Surrogate-model predictions (not first-principles results)

## KAsF6 (potassium hexafluoroarsenate(V)) (R-3m, no. 166)
ML-r2SCAN results
valence-band hole effective mass: 6.5 mₑ